Estimates for ideal, clean interfaces

Q: What does ML-predicted r2SCAN+rVV10 give for P63/mmc Os(0001) on Pnma ScAlO3(001) (remark: this method failed a lab check: work of separation)?
A: The work of separation is 1.82 J/m².

Q: What does ML-predicted r2SCAN+rVV10 give for LaPd3(100) on Zr5Ge3(10-10)?
A: The work of separation is 4.08 J/m².

Q: What does ML-predicted r2SCAN+rVV10 give for C2/c Li3TaO4(001) on I4/mcm Ba3TiS5(001)?
A: The work of separation is 0.9 J/m².

Q: What does ML-predicted r2SCAN+rVV10 give for YIr2(111) on Si(100) (remark: this method failed a lab check: work of separation)?
A: The work of separation is 3.98 J/m².

Task: estimate the ML-predicted r2SCAN+rVV10 result for DyNiSb(110) on SiC(110) [F-43m].
Answer: work of separation 2.64 J/m²

Q: What does ML-predicted r2SCAN+rVV10 give for YPd3(100) on CaS(100) (remark: this method failed a lab check: work of separation)?
A: The work of separation is 1.59 J/m².

Q: What does ML-predicted r2SCAN+rVV10 give for I-42d CuInTe2(110) on C2/m HgCdO2(010)?
A: The work of separation is 0.84 J/m².

Task: estimate the ML-predicted r2SCAN+rVV10 result for Zr2N2S(0001) on V2O5(001).
Answer: work of separation 0.79 J/m²

Q: What does ML-predicted r2SCAN+rVV10 give for BaTi2O5(001) on KMgF3(100)?
A: The work of separation is 0.55 J/m².

Q: What does ML-predicted r2SCAN+rVV10 give for P42/mnm IrO2(101) on Pnma MgB4(001) (remark: this method failed a lab check: work of separation)?
A: The work of separation is 4.21 J/m².

Q: What does ML-predicted r2SCAN+rVV10 give for BeAl2O4(100) covered by Ti(0001) (remark: this method failed a lab check: a work of adhesion's change between two substrates)?
A: The work of separation is 2.39 J/m².

Q: What does ML-predicted r2SCAN+rVV10 give for N-terminated Ti3AlN(111) covered by Au(001) (remark: this method has passed no lab check, and failed one on pairs that react)?
A: The work of separation is 2.48 J/m².

Task: estimate the ML-predicted r2SCAN+rVV10 result for I-42d CuAlS2(110) on Fm-3m SnF3(100).
Answer: work of separation 0.87 J/m²

Q: What does ML-predicted r2SCAN+rVV10 give for Pm-3m NdZn(110) on P63mc MgTe(11-20) (remark: this method failed a lab check: work of separation)?
A: The work of separation is 1.03 J/m².

Q: What does ML-predicted r2SCAN+rVV10 give for ScGe(010) on CuAl(10-1)?
A: The work of separation is 2.4 J/m².

Task: estimate the ML-predicted r2SCAN+rVV10 result for I4/mmm TaNi2(001) on I-4 Cu2ZnSnSe4(001) (remark: this method failed a lab check: work of separation).
Answer: work of separation 2.68 J/m²

Task: estimate the ML-predicted r2SCAN+rVV10 result for P4/mmm NbRu(111) on F-43m AlP(111)B (remark: this method failed a lab check: work of separation).
Answer: work of separation 3.47 J/m²

Q: What does ML-predicted r2SCAN+rVV10 give for Ir(110) on PrMg(100)?
A: The work of separation is 4.76 J/m².

Task: estimate the ML-predicted r2SCAN+rVV10 result for HoTe(100) on V5Si3(100).
Answer: work of separation 2.2 J/m²

Q: What does ML-predicted r2SCAN+rVV10 give for P6222 NbGe2(10-11) on P4/mmm FePt(100)?
A: The work of separation is 3.78 J/m².

Q: What does ML-predicted r2SCAN+rVV10 give for Nb3Te4(10-10) on TiIr3(100)?
A: The work of separation is 2.49 J/m².

Q: What does ML-predicted r2SCAN+rVV10 give for I4/mcm Mo5Ge3(100) on P42/mnm SnO2(100) (remark: this method failed a lab check: work of separation)?
A: The work of separation is 1.83 J/m².

Q: What does ML-predicted r2SCAN+rVV10 give for YAg(110) on rhombohedral Al2O3(01-12) (remark: this method failed a lab check: work of separation)?
A: The work of separation is 1.44 J/m².

Q: What does ML-predicted r2SCAN+rVV10 give for AlTi4N3(0001) on Re(10-11)?
A: The work of separation is 6.01 J/m².

Task: estimate the ML-predicted r2SCAN+rVV10 result for Pm-3m YbIn(100) on F-43m InSb(110) (remark: this method failed a lab check: work of separation).
Answer: work of separation 1.56 J/m²

Q: What does ML-predicted r2SCAN+rVV10 give for Ag(110) on LiF(100) (remark: this method failed a lab check: work of separation)?
A: The work of separation is 0.41 J/m².

Q: What does ML-predicted r2SCAN+rVV10 give for Ti2C(110) on NbB(010)?
A: The work of separation is 4.6 J/m².

Q: What does ML-predicted r2SCAN+rVV10 give for SrWO4(001) on ZnO(11-20)?
A: The work of separation is 1.32 J/m².

Q: What does ML-predicted r2SCAN+rVV10 give for Fd-3m Ge(100) on I4/mmm K2HgO2(001)?
A: The work of separation is 0.71 J/m².

Q: What does ML-predicted r2SCAN+rVV10 give for CdCl2(0001) on hexagonal GaN(10-10)?
A: The work of separation is 0.33 J/m².

Q: What does ML-predicted r2SCAN+rVV10 give for LaCd(100) on RbBr(100) (remark: this method failed a lab check: work of separation)?
A: The work of separation is 0.35 J/m².

Q: What does ML-predicted r2SCAN+rVV10 give for KBr(100) on Rb2O(110)?
A: The work of separation is 0.41 J/m².